* Co2ZnGe2 (space group Pmmn, #59): ML-DFT (r2SCAN) imaginary part of the interband dielectric function at 5 eV 14.7
* C7H9NO4S (space group P-1): ML-r²SCAN+rVV10 energy difference between the first and second conduction bands 0.16 eV
* hexagonal Ru(0001) grown on fcc Au(111): ML-r²SCAN+rVV10 work function difference (Ru minus Au) -0.17 eV
* CaLa2Se4 (space group I-42d, #122): ML-r²SCAN+rVV10 and r²SCAN C13 33 GPa
* Ba4B(SeB3)Se2 (space group Pm, #6): ML-DFT (r2SCAN) C44 19.1 GPa
* SiAsS (space group Pnna): ML-r²SCAN and r²SCAN+rVV10 vibrational part of the static dielectric constant 1.46
* K3Ge2F7 (space group C2, #5): ML-r²SCAN+U and HSE06 maximum longitudinal piezoelectric coefficient d33* 16.9 pC/N
* Sc7Al3P2 (space group Cmmm): ML-DFT (r2SCAN) energy of cohesion 4.62 eV atom⁻¹
* CoAg6Ir3Rh8 (space group Fm-3m, #225): ML-DFT (r2SCAN) spin polarisation of the current 6 %
* Zr4RuRh (space group P4/mmm, #123): ML-DFT (r2SCAN) total density of states (TDOS) at EF 0.77 per eV per atom
* BaSr2Ca9Ru12O36 (space group P4mm): ML-DFT (r2SCAN) Poisson ratio 0.300
* Ta0.58Hf0.27Bi0.15O2.21 glass: ML-r²SCAN+rVV10 (remark: a learned potential made the glass) average bond length d_avg 2.064 Å